Approximate values from a learned model for possibly hypothetical materials (not first-principles results)

Within ML-r2SCAN+rVV10, triclinic ZrHCl6 in P-1 is found to have a mean electron effective mass of 9 m_e.
Within ML-r2SCAN, Rb2Pb(OH)6 in I-4 is found to have a mean electron effective mass of 0.6 m_e.